ML-r2SCAN meta-GGA predicts that the (10-11) surface of PtAu4 (space group R-3m) has a γ_surf of 1.13 J/m2.